Machine-learning estimates, not calculations

We ran ML-predicted r²SCAN+rVV10 on a Pm-3m MgPd(110)/P63/mmc Lu(0001) stack and found that its work of separation is 2.84 J/m².